Surrogate-model predictions

| compound | functional | remark | work of separation [J/m²] |
|---|---|---|---|
| GdNbO₄(110) (C2/c) covered by AlN(10-10) (P6₃mc) | ML-estimated r2SCAN+rVV10 | - | 1.93 |
| SnF₄(001) (I4/mmm) covered by IrO₂(100) (P4₂/mnm) | ML-estimated r2SCAN+rVV10 | this method failed a lab check: work of separation | 0.87 |
| SrTiO₃(110) (Pm-3m) covered by Co₂MnGa(100) (Fm-3m) | ML-estimated r2SCAN+rVV10 | this method failed a lab check: work of separation | 1.79 |
| Sr₃P₄(010) (Fdd2) covered by CuAlO₂(01-12) (R-3m) | ML-estimated r2SCAN+rVV10 | - | 0.8 |
| SiC₂N₄(100) (Pn-3m) covered by PtSn₂(110) (Fm-3m) | ML-estimated r2SCAN+rVV10 | this method failed a lab check: work of separation | 0.59 |
| Pm-3m Fe4N(110) on Fm-3m InTe(110) | ML-estimated r2SCAN+rVV10 | - | 1.88 |
| Fm-3m Pt(100) on P63/mmc ScAl3C3(0001) | ML-estimated r2SCAN+rVV10 | this method failed a lab check: work of separation | 3.2 |
| BaTe₂(101) (I4/mcm) covered by Mo₃Si(100) (Pm-3n) | ML-estimated r2SCAN+rVV10 | this method failed a lab check: work of separation | 2.32 |
| TaB₂(10-12) (P6/mmm) covered by NdGa₂(10-11) (P6/mmm) | ML-estimated r2SCAN+rVV10 | - | 3.09 |
| P-3m1 ZrTe2(0001) on P-3m1 Ge2As2Te5(0001) | ML-estimated r2SCAN+rVV10 | this method failed a lab check: work of separation | 0.34 |
| Mg(0001) on Li2SiO3(100) (lithium metasilicate structure) | ML-estimated r2SCAN+rVV10 | this method failed a lab check: a work of adhesion's change between two substrates | 0.46 |
| I41/amd HfSiO4(100) on Fm-3m PbSe(110) | ML-estimated r2SCAN+rVV10 | - | 0.9 |
| Ti(0001) in contact with S-terminated Ti₂SC(0001) | ML-estimated r2SCAN+rVV10 | this method has passed no lab check, and failed one on pairs that react | 3.84 |
| P63/mmc Mg(0001) on Fd-3m ScNi2(111) | ML-estimated r2SCAN+rVV10 | - | 2.7 |
| NbAs(001) (I4₁md) covered by NiSi(011) (Pnma) | ML-estimated r2SCAN+rVV10 | - | 4.09 |
| Cu₂CdSnTe₄(101) (I-42m) covered by DyCl₃(010) (Cmcm) | ML-estimated r2SCAN+rVV10 | - | 0.21 |
| YScO₃(001) (Pnma) covered by NbC(100) (Fm-3m) | ML-estimated r2SCAN+rVV10 | this method failed a lab check: work of separation | 1.87 |
| In₆S₇(100) (P2₁/m) covered by Bi₂O₂Te(103) (I4/mmm) | ML-estimated r2SCAN+rVV10 | - | 0.59 |
| Na(110) in contact with Ti-terminated Ti₂SC(0001) | ML-estimated r2SCAN+rVV10 | this method has passed no lab check, and failed one on pairs that react | 1.24 |
| InSe(0001) (P6₃/mmc) covered by Nb₃Pt(110) (Pm-3n) | ML-estimated r2SCAN+rVV10 | this method failed a lab check: work of separation | 2.2 |
| Ca₂SiO₄(100) (Pnma) covered by In(101) (I4/mmm) | ML-estimated r2SCAN+rVV10 | this method failed a lab check: work of separation | 0.68 |
| Fm-3m Al(110) on P42/mnm CoGa3(100) | ML-estimated r2SCAN+rVV10 | - | 2.22 |
| P212121 Ag2SiO3(001) on Pnma Rb2ZnCl4(001) | ML-estimated r2SCAN+rVV10 | - | 0.56 |
| P63/mmc Er(0001) on Pn-3m SiC2N4(111) | ML-estimated r2SCAN+rVV10 | this method failed a lab check: work of separation | 2.26 |